Estimated by a model fitted to DFT

[ML-HSE06] monoclinic HfO2 (P21/c), C in place of one Hf atom next to S at an O site: binding energy for all-neutral constituents = 2.68 eV
[ML-predicted HSE06] bulk 2H-WSe2, Al on W's site next to Ge on W's site: binding energy at E_F = the conduction band's bottom = -1.59 eV
[ML-HSE06] theta-Al2O3, In on the Al site paired with Ti on the Al site: binding energy (Fermi level at the conduction band's bottom) = 0.19 eV
[estimated HSE06] anatase TiO2 (I41/amd), Sn_Ti substitutional defect with Ge occupying one Ti site as its nearest neighbour: binding energy for all-neutral constituents = 0.02 eV
[surrogate HSE06] β-Si3N4, O interstitial in the first coordination shell of one Li atom in an interstitial position: complex binding energy with E_F at mid-gap = 2.19 eV
[estimated HSE06] wurtzite ZnO, Hf_Zn-In_Zn complex: binding energy associated with Hf_Zn(+2) + In_Zn(+1) → Hf_Zn–In_Zn(+3) = -0.87 eV
[ML-HSE06] low quartz (SiO2), complex of the F interstitial and an extra Cu atom between lattice sites at nearest-neighbour separation: energy lowering upon pairing, Cu_i(-1) + F_i(-1) → Cu_i–F_i(-2) = -0.33 eV
[ML-predicted HSE06] silicon, Sb on the Si sublattice in the first coordination shell of substitutional Zn on the Si site: neutral complex dissociation energy = 1.69 eV
[estimated HSE06] Hf0.5Zr0.5O2 in hafnia's polar orthorhombic form, with Hf and Zr in alternate (001) planes, P-on-O substitution in the first coordination shell of an interstitial O atom: equilibrium binding energy at the conduction band's bottom = 0.3 eV
[ML-estimated HSE06] 4H-SiC, Ti occupying one Si site with one Ti atom in place of a host Si atom as its nearest neighbour: neutral-state association energy = 0.11 eV
[estimated HSE06] wurtzite AlN, Ca substituting for Al paired with a N atom at an interstitial site: binding energy with pair and constituents neutral = 2.25 eV
[ML-HSE06] bulk hexagonal BN, first-neighbour pair formed by Hf substituting for B and the C interstitial: binding energy (positive if they attract) (between neutral defects) = 3.01 eV
[estimated HSE06] monoclinic ZrO2, carbon on the zirconium site paired with magnesium at a zirconium site: binding energy evaluated at mid-gap = 0.62 eV
[ML-predicted HSE06] zinc-blende GaAs, interstitial Co next to interstitial Li: binding energy (positive if they attract) (Co_i(+1) + Li_i(+1) → Co_i–Li_i(+2)) = -0.23 eV
[estimated HSE06] bixbyite In2O3, single Ta atom replacing In and Mo occupying one In site side by side: defect-pair binding energy for Mo_In(+1) + Ta_In(+2) → Mo_In–Ta_In(+3) = -0.57 eV
[surrogate HSE06] wurtzite GaN (P63mc), Ta at a site normally held by Ga in the first coordination shell of Nb on the Ga sublattice: binding energy (Fermi level at the conduction band's bottom) = 0.73 eV
[ML-HSE06] alpha-BeO, As_O-O_Be complex: pair binding energy at total charge -1 = 4 eV